Calculated results with some random noise added

Formula & Space group & System & Functional & Energy gain upon F_O(+1) + N_O(-1) → F_O–N_O(0) [eV] \\
\hline
HfO2 & Pca21 & F_O-N_O complex & approximate HSE06 & 0.25 \\